1. Bi1 In1 Te1 in Pbam, #55, Te interstitial migration, path: the easiest: ML-r2SCAN+rVV10 on a learned potential's paths diffusion barrier 0.5 eV
2. O14 Si1 Sr2 V4 in C2/c, #15: ML-r2SCAN (remark: without LO-TO splitting) highest optical phonon frequency at Γ 1050 cm^-1
3. Al0.1875Ga0.8125N/In0.25Al0.6875Ga0.0625N on In0.25Ga0.75N(0001): ML-HSE06 + spin-orbit coupling (remark: this method failed a lab check) barrier height for holes going from Al₀.₁₈₇₅Ga₀.₈₁₂₅N to In₀.₂₅Al₀.₆₈₇₅Ga₀.₀₆₂₅N 0.2 eV
4. Cd1 Mg3 Se4 in Pmn2₁, #31, neutral vacant Se site (VSe), under selenium-rich conditions: ML-r2SCAN+rVV10 E_f 3.7 eV
5. O4 Sn3 in P2₁/c, #14, vanadium dopant on a Sn site: an ML model of the study of a defect (r2SCAN+rVV10, against HSE06's band edges) (remark: further charges may be stable) formation energy of the defect with the Fermi level at mid-gap, under growth conditions that favour it 0.7 eV
6. Ir(100)/ML phosphorene contact: ML-r2SCAN+rVV10 with HSE06 band edges (remark: this method failed a lab check) electron Schottky barrier 0.3 eV
7. Rb2Mg3Sc2GeTe5S3 in P-1: ML-HSE06 predicted band gap 2.1 eV
8. amorphous tungsten aluminum oxide (W₀.₅₅Al₀.₄₅O₂.₃₂₅): ML-r2SCAN+rVV10 (remark: a learned potential made the glass) E 53 GPa